Throughout this document, values are a machine-learned model's estimates of what the named functional would produce, not calculations or measurements. Some random noise has been added.

Modelling Ag(111) on TaB(101) with S at 4.2 atoms per nm² where the two meet (remark: not checked against measurements) with ML-predicted r2SCAN meta-GGA, one finds that the relaxed film-substrate work of separation is 0.60 J/m2.
Next is Pt(111) deposited over a sheet density of 3.7e14 Mg atoms per cm² on LiNbO$_3$(11$\bar{2}$0) (remark: not checked against measurements), where ML-predicted r2SCAN meta-GGA puts the film-substrate work of separation (including relaxation, with the impurity remaining on the surface where it is more stable) at 1.2 J/m2.
Density functional theory with ML-predicted r2SCAN+rVV10 puts the relaxed work of separation (cost per unit area of detaching the film, with the impurity on the more favourable face) for Al$_3$Sc(111) in contact with Ti-terminated TiB$_2$(0001) across an interface containing 1.2e15 B atoms per square centimetre (remark: this method has passed no lab check, and failed one on pairs that react) at about 3.4 J/m2.
The ML-predicted r2SCAN+rVV10 result for the film-substrate work of separation (including relaxation, with the impurity remaining on the surface where it is more stable) of Cu(111) in contact with TiN(001) across an interface containing 0.15 ML of B (remark: this method has passed no lab check, and failed one on pairs that react) is 2.62 J/m2.
ML-predicted r2SCAN meta-GGA predicts the separation energy per unit area (after relaxation, impurity kept on the side that minimizes the energy) for the In(101)/Ni$_2$Si(210) stack with Al at 10.5 atoms per nm² between the layers (remark: not checked against measurements) to be 1.18 J/m2.
